ML-r2SCAN gives amorphous Y55Si45 oxynitride with 37% N (remark: a learned potential made the glass) a predicted gap with tail states of 3.34 eV. ML-r2SCAN gives amorphous Si0.63Sc0.21Mg0.08Al0.08O1.226N0.366 (remark: a learned potential made the glass) a predicted gap with tail states of 3.34 eV. ML-r2SCAN predicts that amorphous As41Y33Ti26 oxide (remark: a learned potential made the glass) has a predicted gap with tail states of 3.28 eV. ML-HSE06 predicts that amorphous 86.3SiO2–12.2TiO2–1.5Al2O3 (mol%) (remark: a learned potential made the glass) has a predicted gap with tail states of 5.13 eV. ML-HSE06 gives amorphous Si87Ta7Ti6 oxynitride with 20% N (remark: a learned potential made the glass) a predicted gap with tail states of 3.47 eV. ML-HSE06 predicts that amorphous (Sc2O3)0.667(SiO2)0.233(TiO2)0.1 (remark: a learned potential made the glass) has a predicted gap with tail states of 4.83 eV. ML-r2SCAN gives amorphous (Al2O3)0.323(SiO2)0.496(Y2O3)0.143(Ta2O5)0.038 (remark: a learned potential made the glass) a predicted gap with tail states of 4.38 eV. ML-r2SCAN predicts that amorphous (SiO2)0.87(SrO)0.13 (remark: a learned potential made the glass) has a predicted gap with tail states of 4.43 eV. ML-HSE06 gives amorphous Ge6Te94 (remark: a learned potential made the glass) a predicted gap without tail states of 1.12 eV. ML-r2SCAN gives amorphous Sb54Al46 oxynitride with 34% N (remark: a learned potential made the glass) a predicted gap with tail states of 2.16 eV. ML-HSE06 predicts that amorphous (GeO2)0.942(Al2O3)0.058 (remark: a learned potential made the glass) has a predicted gap with tail states of 4.79 eV. ML-HSE06 predicts that amorphous Si48Al32Y20 oxynitride with 23% N (remark: a learned potential made the glass) has a predicted gap with tail states of 4.59 eV. ML-r²SCAN+D3 gives amorphous As40Sb7Te46Se7 (at.%) (remark: a learned potential made the glass) a predicted gap without tail states of 1.05 eV. ML-HSE06 predicts that amorphous Ge9Sb9Te44Se38 (at.%) (remark: a learned potential made the glass) has a predicted gap without tail states of 1.50 eV. ML-r2SCAN gives amorphous (SiO2)0.58(La2O3)0.154(TiO2)0.185(Sc2O3)0.08 (remark: a learned potential made the glass) a predicted gap with tail states of 3.53 eV. ML-HSE06 gives amorphous (SiO2)0.857(Y2O3)0.143 (remark: a learned potential made the glass) a predicted gap with tail states of 5.89 eV. ML-HSE06 gives amorphous Si21S79 (remark: a learned potential made the glass) a predicted gap without tail states of 3.63 eV. ML-HSE06 gives amorphous Si44Ti40Al16 oxynitride with 37% N (remark: a learned potential made the glass) a predicted gap with tail states of 2.97 eV. ML-r2SCAN predicts that amorphous (Al2O3)0.439(SiO2)0.317(TiO2)0.245 (remark: a learned potential made the glass) has a predicted gap with tail states of 3.16 eV. ML-r2SCAN predicts that amorphous Ta0.84Al0.16O1.244N0.731 (remark: a learned potential made the glass) has a predicted gap with tail states of 2.50 eV. ML-r²SCAN+D3 predicts that amorphous Ge16Sb12Te21S51 (at.%) (remark: a learned potential made the glass) has a predicted gap without tail states of 1.60 eV. ML-r²SCAN+D3 gives amorphous Sb16Se84 (remark: a learned potential made the glass) a predicted gap without tail states of 1.17 eV. ML-HSE06 predicts that amorphous Si11Sb19Te46Se24 (at.%) (remark: a learned potential made the glass) has a predicted gap without tail states of 1.59 eV. ML-r2SCAN gives amorphous Si0.51Sr0.27Sc0.22O1.138N0.321 (remark: a learned potential made the glass) a predicted gap with tail states of 3.38 eV.